Surrogate-model predictions for possibly hypothetical materials:

## La6MgIn2O16 in Pnma
ML-HSE06 hybrid DFT results
remark: without LO-TO splitting
top optical phonon: 900 cm-1

## Zn in Fm-3m, dilute Ni solute
ML-r2SCAN meta-GGA results
heat of solution from its element: -0.30 eV